Machine-learning estimates, not calculations

1. 4H-silicon carbide, defect pair of a vanadium substitutional on silicon and a chlorine substitutional on silicon: surrogate HSE06 (remark: shallow levels aren't counted) (2+/+) level relative to the valence band maximum 1.29 eV